Calculated results with some random noise added

## wurtzite AlN (space group P63mc), nearest-neighbour configuration of substitutional Be on the Al site and S occupying one N site
approximate HSE06 results
binding energy associated with Be_Al(-1) + S_N(+1) → Be_Al–S_N(0): 1.53 eV

## zinc-blende GaAs, Cu_Ga-Ga_As complex
approximate HSE06 results
remark: Cu_Ga–Ga_As can rearrange into a lower defect
neutral binding energy: 1.92 eV